# Estimates from a network trained on simulations for materials that may not exist

At the ML-HSE06 level, ordered Hg0.25Mg0.75Te (Cmmm) shows a predicted bandgap of 0.35 eV.